Neural-network predictions for real and hypothetical materials (not calculations):

* barium copper indium sulfide (BaCuInS3) in Pmn21: ML-r²SCAN+rVV10 effective mass of electrons 0.274 m₀
* amorphous C23N32Si21B24 at 2.899 g/cm³: ML-r²SCAN+rVV10 (remark: a learned potential made the glass) tensile modulus 310 GPa
* R-3m RbHoO2(0001) on Pmc21 InGaN2(100) [wurtzite (11-20)]: ML-r²SCAN+rVV10 with HSE06 band edges (remark: 4f levels left out) valence-band offset (film minus the substrate) 0.95 eV
* BaAlAsO in P-1: ML-r²SCAN+rVV10 effective mass of holes 0.81 m₀
* MgF2(110) covered by Se(10-10): ML-r²SCAN+rVV10 (remark: this method failed a lab check) work of separation (WoS) 0.25 J/m^2
* Y6RhIn2 in P-62m: ML-r²SCAN bulk elastic modulus 59 GPa
* Cu2SiO3 in Cmc21, migration of the Cu vacancy, ion charge: 1, path: the easiest: ML-HSE06 on a learned potential's paths migration energy barrier 0.46 eV
* Lu2TeO6 (lutetium tellurate) in C2/c: ML-r²SCAN effective mass of holes 2.99 m₀
* calcium tantalum oxide (CaTa2O4) in Pbcm: ML-HSE06 ε_∞ 7.13
* IrAsNbO7 in Cm: ML-r²SCAN+rVV10 formation enthalpy -1.69 eV atom⁻¹
* Mg5Ga2 (pentamagnesium digallide) in Ibam: ML-r²SCAN predicted bandgap energy 0.00 eV
* HgBeSe2 in I-42d: ML-r²SCAN ion-clamped dielectric constant (r²SCAN) 7.85